# Output of a DFT surrogate for possibly hypothetical materials (not first-principles results)

Crystal; Functional; Remark; Elastic modulus (E) [GPa]
amorphous C55Si40H5 at 2.608 g/cm³; ML-r2SCAN+rVV10; a learned potential made the glass; 256